CaSn0.5Ti0.5O3/KSbO3 heterostructure, pseudomorphic on CaZr0.5Ge0.5O3(001); an ML model of a dielectric-dependent hybrid + spin-orbit coupling (remark: this method failed a lab check); CBO (KSbO3 − CaSn0.5Ti0.5O3): -3.62 eV
InGeTe3 [C2/m], at 300 K; ML-r2SCAN+rVV10; phonon thermal conductivity of the isotopically pure crystal: 1.49 W/(m K)
monoclinic Ca3LaC2N4F5 [Cm], calcium diffusing interstitially, ion charge: 2, path: the easiest; ML-HSE06 on a learned potential's paths; migration energy barrier: 0.86 eV
orthorhombic NiO2 [Pnma], evaluated at temperature T = 300 K; ML-r2SCAN+U; phonon thermal conductivity of the isotopically pure crystal: 88 W/(m K)
hexagonal Al2GaC [P63/mmc], (10-11)-oriented surface; ML-r2SCAN; workfunction: 4.04 eV
trigonal Al3SbTe2 [P3m1], tellurium-site vacancy (VTe); ML-r2SCAN+rVV10 with HSE06 band edges (remark: further charges may be stable); acceptor level (0/-1) above Ev: 0.80 eV
a-Hf19.8Nb11.6O68.6; ML-r2SCAN+rVV10 (remark: a learned potential made the glass); formation energy E_f: -3.39 eV/atom
orthorhombic ZnGdKTe3 [Cmcm]; ML-r2SCAN+rVV10 (remark: without LO-TO splitting); highest Γ-point phonon frequency: 186 1/cm
rhombohedral AlCu3Sr2 [R-3m], (10-14)-oriented surface; ML-r2SCAN; E_surf: 0.63 J/m²
orthorhombic TiMg2S4 [Cmmm]; ML-r2SCAN; ΔHf: -1.57 eV/atom
hexagonal Zr2N2Se [P63/mmc], fluorine substituting for selenium (FSe); ML-DD-RSH-CAM (remark: further charges may be stable); donor level (+1/0) above Ev: 1.20 eV
tetragonal IrRh2ScB [P4/mmm]; ML-r2SCAN; estimated bandgap: 0.00 eV